Estimates for ideal, clean interfaces

P63/mcm Sc5Si3(10-10) on P63mc ZnO(11-20) by surrogate r²SCAN+rVV10 (remark: this method failed a lab check: work of separation) => work per unit area to separate the interface into two free surfaces 2.72 J/m^2
YSb (100) (Fm-3m) grown on BeO (10-10) (P63mc) by surrogate r²SCAN+rVV10 (remark: this method failed a lab check: work of separation) => work per unit area to separate the interface into two free surfaces 1.13 J/m^2
Ag(001) on Si3N4(10−10) (α-silicon nitride structure) by surrogate r²SCAN+rVV10 (remark: this method failed its lab check) => reversible work per unit area to separate the interface into two free surfaces 1.27 J/m^2
YbPd (110) (Pm-3m) grown on KMgF3 (100) (Pm-3m) by surrogate r²SCAN+rVV10 (remark: this method failed a lab check: work of separation) => work per unit area to separate the interface into two free surfaces 0.87 J/m^2
ZrPtGe (100) (Pnma) grown on YSi2 (101) (I41/amd) by surrogate r²SCAN+rVV10 => work per unit area to separate the interface into two free surfaces 3.45 J/m^2
Nb3Ge (100) (Pm-3n) grown on Cu2ZnGeS4 (001) (I-42m) by surrogate r²SCAN+rVV10 (remark: this method failed a lab check: work of separation) => work per unit area to separate the interface into two free surfaces 2.82 J/m^2
InGaO3 (0001) (P63/mmc) grown on B6P (0001) (R-3m) by surrogate r²SCAN+rVV10 => work per unit area to separate the interface into two free surfaces 3.12 J/m^2
FeNi (101) (P4/mmm) grown on CaO (100) (Fm-3m) by surrogate r²SCAN+rVV10 (remark: this method failed a lab check: work of separation) => work per unit area to separate the interface into two free surfaces 1.14 J/m^2
NbTe4 (110) (P4/mcc) grown on SnTe (100) (Fm-3m) by surrogate r²SCAN+rVV10 (remark: this method failed a lab check: work of separation) => work per unit area to separate the interface into two free surfaces 0.31 J/m^2
Au2O3 (110) (Fdd2) grown on NaYS2 (10-14) (R-3m) by surrogate r²SCAN+rVV10 => work per unit area to separate the interface into two free surfaces 2.54 J/m^2
YSi2 (001) (I41/amd) grown on PtSn (10-11) (P63/mmc) by surrogate r²SCAN+rVV10 => work per unit area to separate the interface into two free surfaces 2.8 J/m^2
C2/c Cu6Sn5(110) on Fm-3m NdSe(100) by surrogate r²SCAN+rVV10 => work per unit area to separate the interface into two free surfaces 1.42 J/m^2
Nb5Ge3 (110) (I4/mcm) grown on MgSc2S4 (100) (Fd-3m) by surrogate r²SCAN+rVV10 (remark: this method failed a lab check: work of separation) => work per unit area to separate the interface into two free surfaces 2.56 J/m^2
AuSn (0001) (P63/mmc) grown on Nb3Au (111) (Pm-3n) by surrogate r²SCAN+rVV10 => work per unit area to separate the interface into two free surfaces 3.48 J/m^2
Fm-3m TiC(100) on Pnma Ni2Si(001) by surrogate r²SCAN+rVV10 => work per unit area to separate the interface into two free surfaces 2.93 J/m^2
Pm-3m Ni3Ge(111) on F-43m AlSb(111)B by surrogate r²SCAN+rVV10 (remark: this method failed a lab check: work of separation) => work per unit area to separate the interface into two free surfaces 2.12 J/m^2
V2B3 (111) (Cmcm) grown on NbAu2 (10-10) (P6/mmm) by surrogate r²SCAN+rVV10 => work per unit area to separate the interface into two free surfaces 4.83 J/m^2
Cr3Si (111) (Pm-3n) grown on Ta5B6 (010) (Cmmm) by surrogate r²SCAN+rVV10 => work per unit area to separate the interface into two free surfaces 5.49 J/m^2
GaAsO4 (01-12) (P3121) grown on NiSi3P4 (102) (I-42m) by surrogate r²SCAN+rVV10 => work per unit area to separate the interface into two free surfaces 1 J/m^2
Nb (110) (Im-3m) grown on LaZn5 (10-10) (P6/mmm) by surrogate r²SCAN+rVV10 => work per unit area to separate the interface into two free surfaces 3.06 J/m^2
YB12 (111) (Fm-3m) grown on Nb3Si2 (110) (P4/mbm) by surrogate r²SCAN+rVV10 => work per unit area to separate the interface into two free surfaces 5.1 J/m^2
MoO2 (001) (P42/mnm) grown on HfSiS (001) (P4/nmm) by surrogate r²SCAN+rVV10 => work per unit area to separate the interface into two free surfaces 1.66 J/m^2
P4/mmm TiAl(001) on P6/mmm TaB2(10-12) by surrogate r²SCAN+rVV10 => work per unit area to separate the interface into two free surfaces 5.55 J/m^2
NbN (10-10) (P-6m2) grown on YCuS2 (100) (Pnma) by surrogate r²SCAN+rVV10 (remark: this method failed a lab check: work of separation) => work per unit area to separate the interface into two free surfaces 0.33 J/m^2